# Predictions of a model fitted to DFT for real and hypothetical materials (not first-principles results)

ML-r2SCAN+rVV10 with HSE06 band edges run on Ir(111)/AlGaN2(110) [wurtzite (10-10)], fit 2 (remark: this method failed a lab check) finished: electron barrier = 2.34 eV